According to ML-r²SCAN, MnAuSb (Pmma) has an enthalpy of formation of -0.16 eV per atom.